Estimates for ideal, clean interfaces

crystal; theory; remark; work of separation [J/m²]
Ba2Nb5O9(001)/Ba2In2O5(100) junction; ML-estimated r2SCAN+rVV10; this method failed a lab check: work of separation; 2.07